ML-r2SCAN gives ZrLi2K2S4 (C2/m) (temperature: 300) an isotropic average of the lattice thermal conductivity tensor at 300 K without isotopic disorder (phonon Boltzmann equation, r2SCAN meta-GGA) of 1.89 W/mK.

ML-r2SCAN+rVV10 predicts that monolayer WSSe (Se side down) on Zr(0001) has an ideal work of separation (unrelaxed) of 1.70 J/m2.

ML-r2SCAN gives PbZnCa (P63mc) an electron-phonon resistivity at 300 K of 39.2 μΩ·cm.

ML-r2SCAN+rVV10 predicts that UH30C12N8Cl4O7 (P21/c) has a conduction-band effective mass of 41 m_e.

ML-r2SCAN+rVV10 predicts that α-MoB-type WB(110) with a CuPd(110) overlayer (remark: this method failed a lab check) has a reversible work per unit area to separate the interface into two free surfaces of 3.66 J/m2.

ML-r2SCAN gives the (100) surface of Mo2WN3 (Fm-3m) an adsorption energy E_ads of N at the r2SCAN level of -0.67 eV.

ML-r2SCAN+rVV10 gives the (100) surface plane of SnNa2Se2S (Cmc21) an E_vac − E_VBM of 5.37 eV.

ML-r2SCAN gives the (11-1) surface plane of InRbS2 (C2/c) an E_vac − E_VBM of 5.13 eV.

ML-r2SCAN with HSE06 band edges gives Sb_Zn in In2Zn2O5 (R-3c) (in the growth that favours it most) (remark: further charges may be stable) a formation energy for EF in the middle of the band gap of -1.39 eV.

ML-r2SCAN gives crystalline Zr3RuN4 on amorphous Al2O3 with 2 O/nm² between them (remark: a learned potential made the glass; this method failed a lab check) an effective work function of the metal on the dielectric of 4.12 eV.

ML-r2SCAN predicts that K2TlLaF8 (Amm2) has a static k value of 8.8.

ML-r2SCAN+rVV10 gives the (0001) surface plane of Sc2Ca2O5 (R-3m) an E_vac − E_VBM of 7.27 eV.

ML-r2SCAN+rVV10 gives RbDyO2(0001) on InP(100) (remark: this method failed a lab check) a work per unit area to separate the interface into two free surfaces of 0.32 J/m2.

ML-r2SCAN+rVV10 with HSE06 band edges gives MgO2H2(0001)/Na3As(0001) an Ev(MgO2H2) - Ev(Na3As) of -4.11 eV.

ML-G0W0 with spin-orbit coupling predicts that Ag7HgPO8STe2 (P21) has a predicted energy band gap of 1.48 eV.

ML-r2SCAN gives the (010) surface plane of BeZrMg11Ge11As24 (P1) a surface energy γ of 0.69 J/m2.